Estimated by a model fitted to DFT

Compound; Case; Method; Remark; Result
monoclinic HfO2; K_{i}–C_{O} center; ML-estimated DFT-HSE06; -; binding energy of the complex (positive if bound) for neutral defects 3.31 eV
4H-SiC; Sn_{Si}–F_{Si} center; ML-DFT-HSE06; shallow levels aren't counted; trap level E_t − E_v (0/+) 1.86 eV